Surrogate-model predictions

1. YOF (R-3m), Si migration by the interstitial mechanism, rhombohedral, charge 0: surrogate r2SCAN migration barrier 1.38 eV
2. hexagonal La2O3, bromine diffusing interstitially, 1+ charge state: surrogate r2SCAN migration barrier 1.11 eV
3. sphalerite (ZnS), iron–iron defect pair (Fe_Zn–Fe_i): ML-predicted HSE06 E_b (Fermi energy at mid-gap, energy cost of separating the pair) 0.44 eV
4. HfSiO4 (I41/amd), F on O's site next to In on Si's site: ML-HSE06 (remark: shallow levels aren't counted) E(0/+1) - E_VBM 0.45 eV
5. zinc-blende SiGe (F-43m), F on Si's site next to Sn on Si's site, an ordered alloy: ML-predicted HSE06 (remark: shallow levels aren't counted) E(0/+1) - E_VBM 0.68 eV
6. diamond cubic Si (No. 227), copper–sodium defect pair (Cu_i–Na_i): ML-estimated HSE06 E_b (Cu_i (q = +1) + Na_i (q = +1) -> (Cu_i-Na_i) (q = +2), energy cost of separating the pair) -0.23 eV
7. 3C-SiC, arsenic diffusing interstitially, neutral charge state: estimated r2SCAN migration barrier 1.74 eV
8. zincblende GaAs, carbon–chromium defect pair (C_i–Cr_i): ML-predicted HSE06 E_b (C_i (q = -1) + Cr_i (q = 0) -> (C_i-Cr_i) (q = -1), energy cost of separating the pair) 1.19 eV
9. baddeleyite-type HfO2, aluminum–vacancy defect pair (Al_Hf–V_Hf): ML-HSE06 E_b (Al_Hf (q = -1) + V_Hf (q = -2) -> (Al_Hf-V_Hf) (q = -3), energy cost of separating the pair) 0.76 eV
10. HfZrO4 (No. 7), magnesium–silicon defect pair (Mg_Hf–Si_O), an ordered alloy: estimated HSE06 E_b (Mg_Hf (q = -2) + Si_O (q = +2) -> (Mg_Hf-Si_O) (q = 0), energy cost of separating the pair) 1.87 eV
11. zincblende AlAs, cobalt diffusing interstitially, 1+ charge state: ML-predicted HSE06 migration barrier 0.66 eV
12. periclase (MgO), fluorine–rhenium defect pair (F_O–Re_Mg): estimated HSE06 E_b (F_O (q = +1) + Re_Mg (q = +2) -> (F_O-Re_Mg) (q = +3), energy cost of separating the pair) -1.02 eV
13. wurtzite GaN, lithium–selenium defect pair (Li_Ga–Se_N): estimated HSE06 (remark: shallow levels aren't counted) acceptor ionization energy (−1/0) 0.85 eV
14. beta-Ga2O3 (C2/m), O on Ga's site next to S on O's site: ML-estimated HSE06 (remark: shallow levels aren't counted) acceptor ionization energy (−1/0) 2.94 eV
15. wurtzite AlN, iron–iron defect pair (Fe_Al–Fe_Al): ML-predicted HSE06 E_b (Fe_Al (q = -1) + Fe_Al (q = 0) -> (Fe_Al-Fe_Al) (q = -1), energy cost of separating the pair) 0.28 eV
16. alpha-Al2O3 (No. 167), manganese–nickel defect pair (Mn_i–Ni_i): ML-predicted HSE06 E_b (Mn_i (q = -1) + Ni_i (q = 0) -> (Mn_i-Ni_i) (q = -1), energy cost of separating the pair) 0.98 eV
17. α-quartz SiO2 (P3221), Be on Si's site next to interstitial N: ML-HSE06 (remark: shallow levels aren't counted) E(−3/−2) - E_VBM 6.03 eV
18. bixbyite Y2O3, hafnium–carbon defect pair (Hf_Y–C_i): ML-estimated HSE06 E_b (neutral defects, energy cost of separating the pair) 2.29 eV
19. tungstenite (WS2) (No. 194), selenium–zinc defect pair (Se_S–Zn_W): estimated HSE06 E_b (Se_S (q = 0) + Zn_W (q = -1) -> (Se_S-Zn_W) (q = -1), energy cost of separating the pair) 0.14 eV
20. anatase TiO2, hafnium–indium defect pair (Hf_Ti–In_Ti): ML-HSE06 (remark: shallow levels aren't counted) E(0/+1) - E_VBM 0.72 eV
21. zinc-blende ZnSe (F-43m), Ni on Zn's site next to O on Se's site: ML-predicted HSE06 (remark: shallow levels aren't counted) E(−2/−1) - E_VBM 2.4 eV
22. rutile GeO2 (No. 136), nitrogen–scandium defect pair (N_O–Sc_Ge): ML-HSE06 E_b (N_O (q = +4) + Sc_Ge (q = 0) -> (N_O-Sc_Ge) (q = +4), energy cost of separating the pair) 2.36 eV
23. α-CaF2, selenium–tellurium defect pair (Se_F–Te_F): estimated HSE06 E_b (Se_F (q = -1) + Te_F (q = -1) -> (Se_F-Te_F) (q = -2), energy cost of separating the pair) 0.46 eV
24. diamond-cubic Ge (No. 227), lanthanum–antimony defect pair (La_Ge–Sb_Ge): surrogate HSE06 E_b (Fermi energy at mid-gap, energy cost of separating the pair) 0.47 eV